Estimates, from a fitted model

Columns: ML-estimated band gap [electronvolts]; ML-estimated rigidity modulus [GPa]; ML-estimated high-frequency dielectric constant; ML-estimated volume per atom [Å³]; ML-estimated formation energy [eV/atom]
Ba0.5Zn0.5Li2GeS4 3.1 23.5 4.71 20.8 -1.25
CaLiBS3 3.6 22.3 4.46 19.02 -1.41
Ge0.79Sn0.21O2 (P42/mnm) 4.3 129 3.93 9.82 -1.98
Sr1.25Ba0.75BiO4 (strontium barium bismuth oxide) 1.1 43.7 5.5 16.66 -2.35
K2YTeO6 3.8 72 3.32 13.97 -2.33
Cs3Cd2Br7 (cesium cadmium bromide) 4.0 7.6 3.10 36.3 -1.63
Y4B2IBr3O7 4.7 24.6 3.53 18.77 -3.06
Mo0.85W0.15S2 (molybdenum tungsten sulfide) 2.0 40.5 12.1 17.68 -0.97